A fitted model's guesses for materials that may not exist.

We ran ML-DFT (r2SCAN) on Ag2PbBiF8 (P-1, triclinic) and found that its bulk modulus is 55 GPa.
We ran ML-DFT (r2SCAN) on ScBiTe2Se (Pnma) and found that its bulk modulus is 26.0 GPa.
When V2ReTc (Fm-3m) is calculated with ML-DFT (r2SCAN), the bulk modulus is 290 GPa.
We ran ML-r²SCAN+rVV10 on TeMo3Pb2O12 (Cmc21, orthorhombic) and found that its bulk modulus is 61 GPa.
When PtCd8Sn7Si16P32 (I-4) is calculated with ML-DFT (r2SCAN), the bulk modulus is 78 GPa.
When Mg2C2Pb (C2/c, monoclinic) is calculated with ML-DFT (r2SCAN), the bulk modulus is 66 GPa.
When Ti3Ag2 (I4/mmm, tetragonal) is calculated with ML-DFT (r2SCAN), the bulk modulus is 113 GPa.
We ran ML-DFT (r2SCAN) on Sc4Co3Ir (Pmmm, orthorhombic) and found that its bulk modulus is 116 GPa.
When Bi3AsS6 (P21, monoclinic) is calculated with ML-r²SCAN+rVV10, the bulk modulus is 28.0 GPa.
When MgCa2IrO5 (Immm) is calculated with ML-DFT (r2SCAN), the bulk modulus is 154 GPa.
We ran ML-DFT (r2SCAN) on Ca2CdSi2 (C2/m, monoclinic) and found that its bulk modulus is 55 GPa.
We ran ML-DFT (r2SCAN) on Ca2RhPdAl4 (Pmmm, orthorhombic) and found that its bulk modulus is 66 GPa.